# Machine-learning estimates for possibly hypothetical materials

Q: What does ML-r2SCAN+rVV10 give for Ba2Cu2H4O12SW (R3m)?
A: The vibrational Helmholtz free energy at 298 K is 83 meV atom⁻¹.

Task: estimate the ML-r²SCAN result for KCd6Ge2As2P5 (Pm).
Answer: vibrational Helmholtz free energy at 298 K -33 meV atom⁻¹

Q: What does ML-r²SCAN give for MgNaSi3 (I4mm)?
A: The vibrational Helmholtz free energy at 298 K is -1 meV atom⁻¹.

Q: What does ML-r²SCAN give for LiAlCo4Se8 (F-43m)?
A: The vibrational Helmholtz free energy at 298 K is -1 meV atom⁻¹.

Task: estimate the ML-r²SCAN result for CuScSe3Sr (Cmcm).
Answer: vibrational Helmholtz free energy at 298 K -36 meV atom⁻¹

Q: What does ML-r2SCAN+U give for GeNi2O6Zr (R3)?
A: The vibrational Helmholtz free energy at 298 K is 47 meV atom⁻¹.

Task: estimate the ML-r²SCAN result for Mg3MnN3 (P63/mmc).
Answer: vibrational Helmholtz free energy at 298 K 51 meV atom⁻¹

Q: What does ML-r2SCAN+rVV10 give for HgNa4Sb2 (R-3m)?
A: The vibrational Helmholtz free energy at 298 K is -58 meV atom⁻¹.